ML estimates for known or invented materials (not calculations).

Within ML-DFT-r2SCAN, IrCu<sub>18</sub>Zn<sub>5</sub>Sc<sub>4</sub>La<sub>4</sub> (P2) is found to have a Weiss temperature of 49 K.